{"formula": "orthorhombic Al₂Ga₂PdPbO₈", "sg": "P2₁2₁2₁", "xc": "ML-HSE", "electronic permittivity": 4.4}
{"formula": "orthorhombic K₂NiTiO₄", "sg": "Pbcm", "xc": "ML-HSE06, on the structure from r2SCAN+U", "electronic permittivity": 3.2}
{"formula": "orthorhombic NaLaSeBrCl", "sg": "Pbca", "xc": "ML-r²SCAN", "electronic permittivity by r2SCAN": 4.2}
{"formula": "monoclinic Cs₃NaNp₂S₆", "sg": "Cm", "xc": "ML-HSE", "electronic permittivity": 4.5}
{"formula": "MgPt3O6", "sg": "Cmmm", "xc": "ML-r²SCAN", "electronic permittivity": 10}
{"formula": "triclinic Dy₂Cr₂Si₂N₅O₅", "sg": "P-1", "xc": "ML-r²SCAN", "electronic permittivity by r2SCAN": 6.3}
{"formula": "Ni3(PO4)2·8H2O", "sg": "C2/m", "xc": "ML-r2SCAN+U+rVV10 and HSE06", "electronic permittivity": 2.6}
{"formula": "triclinic Li₇NbO₆", "sg": "P1", "xc": "ML-r2SCANh", "electronic permittivity": 3.2}
{"formula": "monoclinic CoMnSb₂O₆", "sg": "C2/c", "xc": "ML-HSE", "electronic permittivity": 4.9}
{"formula": "orthorhombic CsErBeTe₃", "sg": "Cmcm", "xc": "ML-r2SCAN and r2SCAN+rVV10", "electronic permittivity": 5.9}
{"formula": "monoclinic Fe₄B₆O₁₃", "sg": "Cm", "xc": "ML-HSE06, on the structure from r2SCAN+U", "electronic permittivity": 3.0}
{"formula": "SrGdGa9Au3ClO22", "sg": "P-1", "xc": "ML-r2SCAN and HSE06", "electronic permittivity": 4.3}